Machine-learning estimates, not calculations

formula; functional; remark; W_sep [J/m²]
Nb2Se(001)/TaAs(001); estimated r²SCAN+rVV10; -; 3.02
Pd(111)/ZnAl2S4(110); estimated r²SCAN+rVV10; this method failed a lab check: work of separation; 1.56
Ni3Si(100)/CuAl2(110); estimated r²SCAN+rVV10; -; 4.74
Sr(001) on Ta-ended TaN(10−12) (tungsten carbide structure); estimated r²SCAN+rVV10; this method has passed no lab check, and failed one on pairs that react; 1.7
RuO2(100)/hexagonal MoTe2(0001); estimated r²SCAN+rVV10; this method failed a lab check: work of separation; 0.41
Cu2SnTe3(010)/Ti2O(10-10); estimated r²SCAN+rVV10; -; 2.61
TiIr3(110)/ZnF2(110); estimated r²SCAN+rVV10; this method failed a lab check: work of separation; 1.39
TiSe2(0001)/WSe2(0001); estimated r²SCAN+rVV10; this method failed a lab check: work of separation; 0.34
PtSi(011)/GdNbO4(010); estimated r²SCAN+rVV10; this method failed a lab check: work of separation; 1.07
cubic SrZrO3(110)/CdSiAs2(101); estimated r²SCAN+rVV10; -; 0.69
Ru(0001)/Sm2O2S(01-11); estimated r²SCAN+rVV10; this method failed a lab check: work of separation; 1.63
TiC(100)/NdS(100); estimated r²SCAN+rVV10; -; 1.29
Ag(111) in contact with C-ended Ti3AlC(111); estimated r²SCAN+rVV10; this method has passed no lab check, and failed one on pairs that react; 2.31
SmRh(100)/Bi2Ru2O7(100); estimated r²SCAN+rVV10; -; 4.46
AlB2-type YSi2(11-20)/WP2(010); estimated r²SCAN+rVV10; -; 1.13
Ti(10-10)/InGaAs2(100) [zincblende (110)]; estimated r²SCAN+rVV10; this method failed a lab check: work of separation; 2.91
PtSn(10-11)/SrHCl(001); estimated r²SCAN+rVV10; this method failed a lab check: work of separation; 0.48
Ta2Ni(110)/B13C2(0001); estimated r²SCAN+rVV10; -; 5.25
P63/mmc Hf(0001) on I41/amd TiO2(112); estimated r²SCAN+rVV10; this method failed a lab check: work of separation; 3.09
CuAu(101) in contact with Mo2N(100); estimated r²SCAN+rVV10; this method has passed no lab check, and failed one on pairs that react; 2.73
MoSi2(001)/Al(100); estimated r²SCAN+rVV10; -; 2.36
Ta2N(0001)/hexagonal MoTe2(0001); estimated r²SCAN+rVV10; this method failed a lab check: work of separation; 1.58
YNi2(110)/Lu2WO6(001); estimated r²SCAN+rVV10; this method failed a lab check: work of separation; 2.75
Mo2GaC(0001)/ThN(100); estimated r²SCAN+rVV10; -; 2.98
ZrGe(001)/SiSe2(010); estimated r²SCAN+rVV10; this method failed a lab check: work of separation; 0.52
P-3m1 Sc2C(01-11) on Fddd TiGe2(111); estimated r²SCAN+rVV10; -; 2.44
PtGe2(110)/YbHg(110); estimated r²SCAN+rVV10; -; 2
cubic C(100)/In2Ge2O7(010); estimated r²SCAN+rVV10; -; 0.9
ScB2(10-11)/MgB2(10-11); estimated r²SCAN+rVV10; -; 4.7
CoSi2(110)/Cs(110); estimated r²SCAN+rVV10; -; 1.17
Nb(110) on Li2O(110) (antifluorite structure); estimated r²SCAN+rVV10; this method failed a lab check: a work of adhesion's change between two substrates; 1.71
Cu3Au(111) on PbO(001) (litharge structure); estimated r²SCAN+rVV10; this method failed a lab check: a work of adhesion's change between two substrates; 0.87